Surrogate-model predictions

Calculations on C-type Dy2O3(110) grown on cubic K2Pt(110) with ML-r2SCAN+rVV10 yield a work of interfacial separation of 0.96 J/m^2.

With ML-r2SCAN+rVV10, we obtain for P-3m1 Ag2F(10-10) on I4/m Ga2Te5(121) (remark: this method failed a lab check: work of separation) a work of interfacial separation of 0.99 J/m^2.